# Machine-learning estimates for possibly hypothetical materials (not simulated directly)

- Fe4PdB2P (P4/nmm, no. 129): ML-r²SCAN energy change from FM to the most stable non-FM ordering -7 meV per magnetic atom